The Zn_i defect in AgGaTeSe (I2_12_12_1) was studied in an ML model of the study of a defect (r²SCAN+rVV10, against HSE06's band edges) (remark: further charges may be stable), where its E_form (mid-gap Fermi level, growth conditions favoring the defect) equals 2.1 eV.